AgHgBr3 (Cmc21) | ML-r2SCAN and r2SCAN+rVV10 | maximum polar LO phonon wavenumber: 196 cm^-1